Estimates for ideal, clean interfaces

Q: What does estimated r2SCAN+rVV10 give for tetragonal Rb2HgO2(101) with an orthorhombic FeP2(101) overlayer?
A: The work of separation (WoS) is 0.33 J m-2.

Q: What does estimated r2SCAN+rVV10 give for Ru(0001) deposited on Si-terminated Ti3SiC2(0001) (remark: this method has passed no lab check, and failed one on pairs that react)?
A: The interfacial cleavage energy is 5.06 J m-2.

Task: estimate the estimated r2SCAN+rVV10 result for P42/mmc PtS(112) on R-3 MgPdF6(01-12).
Answer: work of separation (WoS) 0.74 J m-2

Q: What does estimated r2SCAN+rVV10 give for aragonite-type NdBO3(011) with a body-centered tetragonal In(101) overlayer (remark: this method failed a lab check: work of separation)?
A: The work of separation (WoS) is 0.61 J m-2.

Q: What does estimated r2SCAN+rVV10 give for Mg(0001) deposited on Mg-terminated MgB2(0001) (remark: this method has passed no lab check, and failed one on pairs that react)?
A: The interfacial cleavage energy is 1.48 J m-2.

Q: What does estimated r2SCAN+rVV10 give for TiO2(101) [I41/amd] with a monoclinic Nb6C5(110) overlayer (remark: this method failed a lab check: work of separation)?
A: The work of separation (WoS) is 2.13 J m-2.

Q: What does estimated r2SCAN+rVV10 give for tetragonal RuIn3(101) with a bcc Cr(110) overlayer (remark: this method failed a lab check: work of separation)?
A: The work of separation (WoS) is 2.81 J m-2.

Task: estimate the estimated r2SCAN+rVV10 result for TiN(001) deposited on Ti-terminated PbTiO3(100) (remark: this method failed a lab check: a work of adhesion's change between two substrates).
Answer: interfacial cleavage energy 1.84 J m-2

Task: estimate the estimated r2SCAN+rVV10 result for tetragonal SnF4(001) with a cubic GaN(110) overlayer.
Answer: work of separation (WoS) 0.39 J m-2

Q: What does estimated r2SCAN+rVV10 give for orthorhombic BaZnF4(010) with a P-AuBr(001) overlayer?
A: The work of separation (WoS) is 0.21 J m-2.

Q: What does estimated r2SCAN+rVV10 give for cubic CaTe(100) with a eulytite-type Bi4Ge3O12(100) overlayer?
A: The work of separation (WoS) is 0.81 J m-2.

Q: What does estimated r2SCAN+rVV10 give for orthorhombic SnS(100) with a rhombohedral Zr3O(10-11) overlayer (remark: this method failed a lab check: work of separation)?
A: The work of separation (WoS) is 2.1 J m-2.

Q: What does estimated r2SCAN+rVV10 give for tetragonal SnO2(100) with a cubic Fe(110) overlayer (remark: this method failed a lab check: work of separation)?
A: The work of separation (WoS) is 2.99 J m-2.

Q: What does estimated r2SCAN+rVV10 give for rhombohedral NaScO2(10-14) with an orthorhombic AuSn4(110) overlayer (remark: this method failed a lab check: work of separation)?
A: The work of separation (WoS) is 0.5 J m-2.

Task: estimate the estimated r2SCAN+rVV10 result for cubic ZrMo2(111) with a β-Ta2N(11-2-1) overlayer.
Answer: work of separation (WoS) 4.97 J m-2

Task: estimate the estimated r2SCAN+rVV10 result for hexagonal C(0001) with a tetragonal CuMnAs(100) overlayer.
Answer: work of separation (WoS) 0.37 J m-2